Properties predicted by machine learning for real and hypothetical materials.

ML-r²SCAN+rVV10 run on HfAlON glass (24.1 at.% Hf, 12.4 at.% Al, 56.5 at.% O and 7 at.% N) (remark: a learned potential made the glass) finished: energy of formation from the elements = -3.33 eV per atom
ML-r²SCAN on a learned potential's paths run on Mg3Ni8Cu in R-3m, Ni migration by the vacancy mechanism, path: the easiest finished: Em = 1.07 eV
ML-HSE06 run on IrNbO3N in P21/c (remark: without LO-TO splitting) finished: highest optical phonon frequency at Γ = 904 1/cm
ML-r²SCAN with hybrid band edges run on a-Hf₀.₆La₀.₄O₁.₈ gate dielectric on InP (remark: a learned potential made the glass; this method failed a lab check) finished: conduction band offset (Hf₀.₆La₀.₄O₁.₈ relative to InP) = 2.65 eV
ML-r²SCAN+rVV10 with HSE06 band edges run on Li2S in Fm-3m, Li vacancy, in the growth that favours it most (remark: further charges may be stable) finished: defect formation energy at mid-gap = 0.09 eV
ML-r²SCAN+rVV10 run on Pm-3m MgAu(100) on P3121 Te(10-10) (remark: this method failed a lab check) finished: ideal work of separation (W_sep) = 1.42 J/m2
ML-r²SCAN with HSE06 band edges run on V₃Pd/SiGe(001) Schottky junction (remark: this method failed a lab check) finished: electron barrier height = 0.63 eV
ML-r²SCAN+rVV10 run on Ir(100)/CuBS₂(110) (remark: this method failed a lab check) finished: ideal work of separation (W_sep) = 2.37 J/m2
ML-r²SCAN with HSE06 band edges run on TiPt₃/Si(001) Schottky junction, with Ga segregated at the interface (remark: this method failed a lab check) finished: electron barrier height = 0.64 eV
ML-r2SCAN run on La9Ga6Si3Ni3Ge4B2 in P1 finished: bulk modulus B = 78 GPa
ML-HSE06 run on Ba₂Y₂O₅ in P3̄m1, no. 164 finished: predicted band gap = 4.32 eV
ML-r²SCAN+rVV10 run on CoSi₂(111)/1L-Bi₂Te₃ contact finished: ideal work of separation (unrelaxed) = 0.63 J/m2
ML-r2SCAN run on Ce₂(CN₂)₃ in C2/m, no. 12 finished: predicted band gap = 0.42 eV
ML-r2SCAN run on MnCrCoNi₆Ge₄ in P4mm, no. 99 finished: E_f = -0.18 eV per atom
ML-HSE06+D3 run on LiTlNpS₃ in P4̄, no. 81 finished: E_f = -1.36 eV per atom
ML-r2SCAN run on Cd2HgSeO2 in Cc (remark: without LO-TO splitting) finished: highest optical phonon frequency at Γ = 484 1/cm
ML-r²SCAN+rVV10 run on MgCa₂Se₃ in Pna2₁, no. 33 finished: predicted band gap = 3.07 eV
ML-r²SCAN with HSE06's shift run on amorphous Hf45Al26Zr16Sr13 oxynitride with 22% N (remark: a learned potential made the glass; this method failed a lab check) finished: predicted Tauc bandgap Eg = 3.94 eV
ML-r2SCAN run on Y₂TaO₅ in P1, no. 1 finished: isotropic average of the lattice thermal conductivity tensor at 300 K without isotopic disorder (phonon Boltzmann equation, r2SCAN meta-GGA) = 4.8 W/mK
ML-r²SCANh run on Sc2Al25In7SbN35 in Cm finished: E_f = -1.22 eV per atom
ML-HSE06 run on MgBe3Se4S4O12 in P-1 finished: E_f = -1.45 eV per atom
ML-HSEsol run on Rb₂AsCl₅ in P2₁/c, no. 14 finished: E_f = -1.51 eV per atom
ML-r²SCAN+U run on Cu₂Mn₃Ni(GeO₄)₆ in P1, no. 1 finished: electron effective mass = 11.9 m_e
ML-HSE06 run on Cu₄Fe₆O₁₂(SeO₄) in C2/m, no. 12 finished: predicted band gap = 2.75 eV
ML-r²SCAN+rVV10 run on (100) Ba₂CuO₃ surface in C2/c, no. 15 finished: specific surface energy = 0.68 J/m2
ML-r²SCAN+rVV10 run on HfCaON glass (23 at.% Hf, 18.8 at.% Ca, 45.5 at.% O and 12.8 at.% N) (remark: a learned potential made the glass) finished: energy of formation from the elements = -3.07 eV per atom
ML-r²SCAN+rVV10 run on NdSb(100)/ferroelectric orthorhombic HfO₂(100) (remark: this method failed a lab check) finished: ideal work of separation (W_sep) = 1.00 J/m2
ML-r²SCAN+rVV10 with HSE06 band edges run on monolayer BiOCl on Pt(111) (remark: this method failed a lab check) finished: electron barrier height = 0.49 eV
ML-r²SCAN, quasi-harmonic to first order run on Li₆CdO₄ in P6₃mc, no. 186 finished: mean linear thermal expansion coefficient at 300 K from r2SCAN = 17.6 ppm/°C
ML-HSE06 run on KNaW2O6 in P4/mmm finished: predicted band gap = 0.00 eV
ML-r²SCAN with HSE06 band edges run on K₂Ba(H₂P₂S₇)₂·2H₂O in P1̄, no. 2, lithium substituting for barium (Li_{Ba}) (remark: further charges may be stable) finished: (0/-1) charge transition level above the VBM = 1.26 eV
ML-r²SCAN+rVV10 with HSE06 band edges run on Al₄As₃P in Pmm2, no. 25, phosphorus-site vacancy (V_{P}), in the growth regime where the defect forms most readily (remark: further charges may be stable) finished: defect formation energy at mid-gap = 2.83 eV